ML estimates for materials that may not exist (not calculations):

Task: estimate the ML-r²SCAN+rVV10 with HSE06 band edges result for trigonal SnS<sub>2</sub>(0001) on top of trigonal Pd<sub>3</sub>P<sub>2</sub>S<sub>8</sub>(0001).
Answer: barrier height for holes going from SnS<sub>2</sub> to Pd<sub>3</sub>P<sub>2</sub>S<sub>8</sub> -0.2 eV

Task: estimate the ML-r²SCAN+rVV10 with HSE06 band edges result for I-42d AgAlS2(101) on F-43m CdSe(110), fit 2.
Answer: barrier height for holes going from AgAlS<sub>2</sub> to CdSe -0.3 eV

Q: What does ML-r²SCAN+rVV10 with HSE06 band edges give for F-43m ZnTe(110) on R3c BiFeO3(11-20)?
A: The barrier height for holes going from ZnTe to BiFeO<sub>3</sub> is 1.9 eV.

Task: estimate the ML-r²SCAN+rVV10 with HSE06 band edges result for tetragonal Ba<sub>4</sub>As<sub>2</sub>O(001) on top of monoclinic ZnAs<sub>2</sub>(010).
Answer: barrier height for holes going from Ba<sub>4</sub>As<sub>2</sub>O to ZnAs<sub>2</sub> 0.0 eV

Task: estimate the ML-r²SCAN+rVV10 with HSE06 band edges result for R-3m KLaS2(0001) on C2/c BiVO4(010).
Answer: barrier height for holes going from KLaS<sub>2</sub> to BiVO<sub>4</sub> 2.7 eV

Task: estimate the ML-r²SCAN+rVV10 with HSE06 band edges result for orthorhombic Ba<sub>2</sub>ZnAs<sub>2</sub>(010) on top of trigonal HfSe<sub>2</sub>(0001).
Answer: barrier height for holes going from Ba<sub>2</sub>ZnAs<sub>2</sub> to HfSe<sub>2</sub> 0.7 eV

Q: What does ML-r²SCAN+rVV10 with HSE06 band edges give for P4/nmm BiOI(001) on P-4m2 AlGaAs2(100) [zincblende (110)]?
A: The barrier height for holes going from BiOI to AlGaAs<sub>2</sub> is -1.8 eV.

Task: estimate the ML-r²SCAN+rVV10 with HSE06 band edges result for cubic ZnSe(110) on top of perovskite YScO<sub>3</sub>(100).
Answer: barrier height for holes going from ZnSe to YScO<sub>3</sub> 2.0 eV

Task: estimate the ML-r²SCAN+rVV10 with HSE06 band edges result for cubic PtP<sub>2</sub>(100) on top of tetragonal BaTiO<sub>3</sub>(100).
Answer: barrier height for holes going from PtP<sub>2</sub> to BaTiO<sub>3</sub> 2.4 eV

Q: What does ML-r²SCAN+rVV10 with HSE06 band edges give for P41212 SiO2(101) on Pmn21 Cu2CdSiS4(010)?
A: The barrier height for holes going from SiO<sub>2</sub> to Cu<sub>2</sub>CdSiS<sub>4</sub> is -3.3 eV.

Q: What does ML-r²SCAN+rVV10 with HSE06 band edges give for orthorhombic Ge<sub>2</sub>ON<sub>2</sub>(100) on top of cubic InAs(110)?
A: The barrier height for holes going from Ge<sub>2</sub>ON<sub>2</sub> to InAs is -2.2 eV.

Q: What does ML-r²SCAN+rVV10 with HSE06 band edges give for SiO<sub>2</sub>(001) (I-42d) on top of tetragonal BaTiO<sub>3</sub>(110)?
A: The barrier height for holes going from SiO<sub>2</sub> to BaTiO<sub>3</sub> is -1.9 eV.

Q: What does ML-r²SCAN+rVV10 with HSE06 band edges give for monoclinic Cu<sub>2</sub>SiS<sub>3</sub>(010) on top of monoclinic HfS<sub>2</sub>(11-1)?
A: The barrier height for holes going from Cu<sub>2</sub>SiS<sub>3</sub> to HfS<sub>2</sub> is 0.9 eV.

Q: What does ML-r²SCAN+rVV10 with HSE06 band edges give for F-43m CdTe(100) on F-43m SiGe(110)?
A: The barrier height for holes going from CdTe to SiGe is -0.8 eV.

Task: estimate the ML-r²SCAN+rVV10 with HSE06 band edges result for monoclinic Li<sub>3</sub>TaO<sub>4</sub>(010) on top of orthorhombic Sr<sub>2</sub>PdO<sub>3</sub>(001).
Answer: barrier height for holes going from Li<sub>3</sub>TaO<sub>4</sub> to Sr<sub>2</sub>PdO<sub>3</sub> -2.0 eV

Task: estimate the ML-r²SCAN+rVV10 with HSE06 band edges result for tetragonal AgGaSe<sub>2</sub>(110) on top of SiO<sub>2</sub>(110) (I-42d).
Answer: barrier height for holes going from AgGaSe<sub>2</sub> to SiO<sub>2</sub> 3.7 eV

Q: What does ML-r²SCAN+rVV10 with HSE06 band edges give for orthorhombic PbZrO<sub>3</sub>(001) on top of cubic Si(111)?
A: The barrier height for holes going from PbZrO<sub>3</sub> to Si is -2.5 eV.

Q: What does ML-r²SCAN+rVV10 with HSE06 band edges give for cubic BaF<sub>2</sub>(110) on top of cubic SnTe(110), fit 2?
A: The barrier height for holes going from BaF<sub>2</sub> to SnTe is -5.3 eV.

Q: What does ML-r²SCAN+rVV10 with HSE06 band edges give for Pm-3m Rb3AuO(110) on P-3m1 TiS2(0001)?
A: The barrier height for holes going from Rb<sub>3</sub>AuO to TiS<sub>2</sub> is 0.0 eV.

Q: What does ML-r²SCAN+rVV10 with HSE06 band edges give for Ia-3 La2O3(110) on R-3c Fe2O3(01-12)?
A: The barrier height for holes going from La<sub>2</sub>O<sub>3</sub> to Fe<sub>2</sub>O<sub>3</sub> is -0.5 eV.

Task: estimate the ML-r²SCAN+rVV10 with HSE06 band edges result for stannite Cu<sub>2</sub>CdGeTe<sub>4</sub>(001) on top of rhombohedral InSe(0001).
Answer: barrier height for holes going from Cu<sub>2</sub>CdGeTe<sub>4</sub> to InSe 1.1 eV

Task: estimate the ML-r²SCAN+rVV10 with HSE06 band edges result for I-42d AgAlTe2(110) on Fd-3m Si(110), fit 3.
Answer: barrier height for holes going from AgAlTe<sub>2</sub> to Si -0.5 eV

Q: What does ML-r²SCAN+rVV10 with HSE06 band edges give for P42/mnm RuIn3(101) on P4/nmm LaSF(001)?
A: The barrier height for holes going from RuIn<sub>3</sub> to LaSF is 2.3 eV.

Task: estimate the ML-r²SCAN+rVV10 with HSE06 band edges result for tetragonal AlInP<sub>2</sub>(001) [zincblende (100)] on top of cubic Rb<sub>2</sub>SnCl<sub>6</sub>(100).
Answer: barrier height for holes going from AlInP<sub>2</sub> to Rb<sub>2</sub>SnCl<sub>6</sub> 2.8 eV

Q: What does ML-r²SCAN+rVV10 with HSE06 band edges give for cubic ZnS(110) on top of hexagonal GaS(0001)?
A: The barrier height for holes going from ZnS to GaS is -0.6 eV.

Task: estimate the ML-r²SCAN+rVV10 with HSE06 band edges result for F-43m YNiSb(110) on P-3m1 HfS2(0001).
Answer: barrier height for holes going from YNiSb to HfS<sub>2</sub> 1.5 eV

Task: estimate the ML-r²SCAN+rVV10 with HSE06 band edges result for F-43m InAs(110) on P63/mmc K3Bi(0001).
Answer: barrier height for holes going from InAs to K<sub>3</sub>Bi -0.6 eV

Task: estimate the ML-r²SCAN+rVV10 with HSE06 band edges result for tetragonal BaZrN<sub>2</sub>(001) on top of cubic C(111).
Answer: barrier height for holes going from BaZrN<sub>2</sub> to C 1.6 eV

Q: What does ML-r²SCAN+rVV10 with HSE06 band edges give for tetragonal Sm<sub>2</sub>O<sub>2</sub>Te(101) on top of monoclinic Cu<sub>2</sub>SiS<sub>3</sub>(010) (remark: 4f levels left out)?
A: The barrier height for holes going from Sm<sub>2</sub>O<sub>2</sub>Te to Cu<sub>2</sub>SiS<sub>3</sub> is 1.0 eV.

Q: What does ML-r²SCAN+rVV10 with HSE06 band edges give for SiO<sub>2</sub>(101) (P4<sub>1</sub>2<sub>1</sub>2) on top of orthorhombic P(010)?
A: The barrier height for holes going from SiO<sub>2</sub> to P is -4.6 eV.

Q: What does ML-r²SCAN+rVV10 with HSE06 band edges give for tetragonal AgInSe<sub>2</sub>(110) on top of cubic Rb<sub>2</sub>Se(111)?
A: The barrier height for holes going from AgInSe<sub>2</sub> to Rb<sub>2</sub>Se is -0.5 eV.

Task: estimate the ML-r²SCAN+rVV10 with HSE06 band edges result for Pnma YCuS2(100) on Fm-3m PbSe(100).
Answer: barrier height for holes going from YCuS<sub>2</sub> to PbSe -1.1 eV